{"formula": "Ag2Al4Mg2Ni4Sr3", "sg": "No. 129", "xc": "ML-r2SCAN meta-GGA", "minimum principal-axis bare plasma energy ħω_p,min [eV]": 2.86}
{"formula": "ZrPdY2", "sg": "Cmcm", "xc": "ML-r2SCAN meta-GGA", "minimum principal-axis bare plasma energy ħω_p,min [eV]": 1.94}
{"formula": "HoNi4P2", "sg": "No. 136", "xc": "ML-r2SCAN meta-GGA", "minimum principal-axis bare plasma energy ħω_p,min [eV]": 2.60}
{"formula": "Ca3Ge3Rh10Sr2Ti3", "sg": "No. 6", "xc": "ML-r2SCAN meta-GGA", "minimum principal-axis bare plasma energy ħω_p,min [eV]": 1.68}
{"formula": "Ca3Cu8MgSc12", "sg": "No. 136", "xc": "ML-r2SCAN meta-GGA", "minimum principal-axis bare plasma energy ħω_p,min [eV]": 1.72}
{"formula": "Mn6SmSn6", "sg": "No. 191", "xc": "ML-r2SCAN meta-GGA", "minimum principal-axis bare plasma energy ħω_p,min [eV]": 3.15}
{"formula": "UNb2C3", "sg": "Immm", "xc": "ML-r2SCAN meta-GGA", "minimum principal-axis bare plasma energy ħω_p,min [eV]": 2.78}
{"formula": "CaCu8Mg3Sr", "sg": "No. 215", "xc": "ML-r2SCAN meta-GGA", "minimum principal-axis bare plasma energy ħω_p,min [eV]": 4.54}
{"formula": "Al6ZnReNi8", "sg": "I4/mmm", "xc": "ML-r2SCAN meta-GGA", "minimum principal-axis bare plasma energy ħω_p,min [eV]": 4.03}
{"formula": "AlCaGa", "sg": "No. 12", "xc": "ML-r2SCAN meta-GGA", "minimum principal-axis bare plasma energy ħω_p,min [eV]": 2.69}
{"formula": "InIr2Sn3Sr2", "sg": "No. 8", "xc": "ML-r2SCAN meta-GGA", "minimum principal-axis bare plasma energy ħω_p,min [eV]": 3.12}
{"formula": "Ag9Ba2La", "sg": "No. 166", "xc": "ML-r2SCAN meta-GGA", "minimum principal-axis bare plasma energy ħω_p,min [eV]": 2.73}
{"formula": "AgGa3In", "sg": "No. 11", "xc": "ML-r2SCAN meta-GGA", "minimum principal-axis bare plasma energy ħω_p,min [eV]": 6.10}
{"formula": "Al4AsBa2Ga2Ge", "sg": "No. 123", "xc": "ML-r2SCAN meta-GGA", "minimum principal-axis bare plasma energy ħω_p,min [eV]": 1.23}
{"formula": "Hf2Ni9Ga", "sg": "P4/mmm", "xc": "ML-r2SCAN meta-GGA", "minimum principal-axis bare plasma energy ħω_p,min [eV]": 2.05}
{"formula": "NiRuSc6", "sg": "No. 139", "xc": "ML-r2SCAN meta-GGA", "minimum principal-axis bare plasma energy ħω_p,min [eV]": 2.07}
{"formula": "Ba2PdSe", "sg": "No. 11", "xc": "ML-r2SCAN+rVV10", "minimum principal-axis bare plasma energy ħω_p,min [eV]": 0.56}
{"formula": "Ba8La21Mg4Y3Zn28", "sg": "No. 229", "xc": "ML-r2SCAN meta-GGA", "minimum principal-axis bare plasma energy ħω_p,min [eV]": 1.69}
{"formula": "Au2LaPd", "sg": "No. 59", "xc": "ML-r2SCAN meta-GGA", "minimum principal-axis bare plasma energy ħω_p,min [eV]": 3.22}
{"formula": "Bi2In3La2", "sg": "No. 12", "xc": "ML-r2SCAN meta-GGA", "minimum principal-axis bare plasma energy ħω_p,min [eV]": 2.86}
{"formula": "La7Ga4Co12SiGe9", "sg": "R-3", "xc": "ML-r2SCAN meta-GGA", "minimum principal-axis bare plasma energy ħω_p,min [eV]": 1.36}
{"formula": "La3Mn2P4Zn2", "sg": "No. 25", "xc": "ML-r2SCAN meta-GGA", "minimum principal-axis bare plasma energy ħω_p,min [eV]": 1.20}
{"formula": "BaDyScNi5Sn", "sg": "P3m1", "xc": "ML-r2SCAN meta-GGA", "minimum principal-axis bare plasma energy ħω_p,min [eV]": 1.62}
{"formula": "Mo5TiV6", "sg": "No. 65", "xc": "ML-r2SCAN meta-GGA", "minimum principal-axis bare plasma energy ħω_p,min [eV]": 5.08}